Estimated by a model fitted to DFT

ML-predicted r2SCAN+rVV10 gives MnAl(001) with an ErAs(100) overlayer an ideal work of separation (W_sep) of 2.53 J m⁻².
ML-predicted r2SCAN+rVV10 gives SnSe₂(0001) with a NbGe₂(101̄0) overlayer (remark: this method failed a lab check: work of separation) an ideal work of separation (W_sep) of 1.4 J m⁻².
ML-predicted r2SCAN+rVV10 predicts that I-4 Zr3Te(100) on Fm-3m TbAs(100) has an ideal work of separation (W_sep) of 1.9 J m⁻².
ML-predicted r2SCAN+rVV10 gives Hf₂Te(100) with an YGa₂(0001) overlayer an ideal work of separation (W_sep) of 1.82 J m⁻².